Surrogate-model predictions

compound & method & remark & result \\
\hline
cubic RhSi(110) with a trigonal TiTe$_2$(0001) overlayer & surrogate r2SCAN+rVV10 & - & separation work 0.67 J m-2 \\
orthorhombic Cr$_3$C$_2$(001) with a tetragonal YSi$_2$(101) overlayer & surrogate r2SCAN+rVV10 & - & separation work 3.4 J m-2 \\
Ce(001)/YF$_3$(001) interface & surrogate r2SCAN+rVV10 & this method failed a lab check: a work of adhesion's change between two substrates & ideal work of separation (W$_{sep}$) 1.28 J m-2 \\
cubic MgTe$_2$(100) with an orthorhombic Ta$_5$B$_6$(010) overlayer & surrogate r2SCAN+rVV10 & this method failed a lab check: work of separation & separation work 1.34 J m-2 \\
β-W(111) with a fcc Ni(111) overlayer & surrogate r2SCAN+rVV10 & - & separation work 4.9 J m-2 \\
tetragonal TiAl(101) with a cubic LaNi$_2$(110) overlayer & surrogate r2SCAN+rVV10 & - & separation work 3.15 J m-2 \\
tetragonal NiF$_2$(100) with an orthorhombic YSi(111) overlayer & surrogate r2SCAN+rVV10 & this method failed a lab check: work of separation & separation work 1.03 J m-2 \\
ZrSi2-type HfGe$_2$(021) with a cubic RuAl(100) overlayer & surrogate r2SCAN+rVV10 & - & separation work 4.29 J m-2 \\
hexagonal WC(10-10) with an orthorhombic IrGe(101) overlayer & surrogate r2SCAN+rVV10 & - & separation work 3.5 J m-2 \\
monoclinic ZnV$_2$O$_6$(201) with a trigonal Ta$_2$C(01-11) overlayer & surrogate r2SCAN+rVV10 & this method failed a lab check: work of separation & separation work 2.61 J m-2 \\
cubic ZnSe(110) with a tetragonal InGaP$_2$(100) [zincblende (110)] overlayer & surrogate r2SCAN+rVV10 & - & separation work 1.44 J m-2 \\
cubic ZnFe$_2$O$_4$(111) with a rhombohedral B$_6$P(01-12) overlayer & surrogate r2SCAN+rVV10 & - & separation work 1.92 J m-2 \\
orthorhombic SrSnO$_3$(001) with a γ-AgI(110) overlayer & surrogate r2SCAN+rVV10 & - & separation work 0.56 J m-2 \\
P4/mbm Hf3Ge2(110) on Fm-3m DyH2(110) & surrogate r2SCAN+rVV10 & - & separation work 2.53 J m-2 \\
rhombohedral Ga$_2$O$_3$(0001) with a γ′-Cu$_3$Al(021) overlayer & surrogate r2SCAN+rVV10 & this method failed a lab check: work of separation & separation work 1.91 J m-2 \\
cubic InP(110) with a cubic LaH$_2$(111) overlayer & surrogate r2SCAN+rVV10 & this method failed a lab check: work of separation & separation work 1.45 J m-2 \\
C15 YNi$_2$(111) with a trigonal Ti$_2$O(0001) overlayer & surrogate r2SCAN+rVV10 & - & separation work 3.57 J m-2 \\
P4/mmm Sr2Nb5O9(001) on P63/mmc AgAlO2(10-10) & surrogate r2SCAN+rVV10 & this method failed a lab check: work of separation & separation work 1.27 J m-2 \\
tetragonal NbAs(103) with a tetragonal MnAl(001) overlayer & surrogate r2SCAN+rVV10 & - & separation work 2.8 J m-2 \\
hcp Tl(10-10) with a tetragonal Hf$_3$Te$_2$(001) overlayer & surrogate r2SCAN+rVV10 & - & separation work 0.51 J m-2 \\
Pbam Ru5Si3(010) on Pmc21 AlInN2(100) [wurtzite (11-20)] & surrogate r2SCAN+rVV10 & this method failed a lab check: work of separation & separation work 2.73 J m-2 \\
orthorhombic Au$_2$O$_3$(110) with a rhombohedral NaYS$_2$(10-14) overlayer & surrogate r2SCAN+rVV10 & - & separation work 2.52 J m-2 \\
trigonal Ti$_3$O(10-10) with a cubic CoSi$_2$(110) overlayer & surrogate r2SCAN+rVV10 & - & separation work 3.59 J m-2 \\
TiSi$_2$(010) (Fddd) with a hexagonal La(0001) overlayer & surrogate r2SCAN+rVV10 & - & separation work 2.69 J m-2 \\